Estimates for ideal, clean interfaces

Amm2 BaTiO₃(010) on a P6₃/mmc SrIn₂P₂(10-10) substrate; estimated r2SCAN+rVV10; ideal work of separation (W_sep) 0.63 J/m2